Every entry in this file is a machine-learned estimate of what the listed functional would return, not a calculated or measured result. Some random noise has been added.

Modelling a single palladium interstitial added to the vacancy-dopant cluster Sb3V in α-Ge (remark: all defects neutral) with ML-estimated HSE, one finds that the stepwise interstitial binding energy is 1.9 eV.
With ML-estimated HSE, the incremental interstitial binding energy for one carbon atom in an interstitial position held at the vacancy-dopant cluster As4V in diamond-cubic germanium (#227) (remark: all defects neutral) is 0.4 eV.
The ML-estimated HSE functional places the association energy (energy released on pairing) for neutral defects for Mg incorporated on the Ge sublattice adjacent to Zr incorporated on the Si sublattice in zinc-blende Si<sub>0.5</sub>Ge<sub>0.5</sub> (F-43m, cubic, ordered alloy) at 2.4 eV.
Method: ML-estimated HSE; property: pair binding energy (neutral pair from neutral constituents, positive = bound); structure: the iron-hydrogen pair (Fe_Si–H_Si) in silicon-I; value: 1.46 eV.
The stepwise interstitial binding energy for a single cobalt interstitial bound to a vacancy with three B on neighbouring lattice sites in Ge (germanium) (remark: all defects neutral), according to ML-estimated HSE, is 3.22 eV.
Based on ML-estimated HSE, the interstitial-to-cluster binding energy for the complex formed when oxygen at an interstitial site joins the SbV complex in diamond-cubic Ge (Fd-3m) (remark: all defects neutral) is estimated at 1.62 eV.
For the association energy (isolated defects minus complex) for neutral defects of Re on Si's site next to interstitial vanadium in zinc-blende SiGe (F-43m, an ordered alloy), ML-estimated HSE yields 2.00 eV.
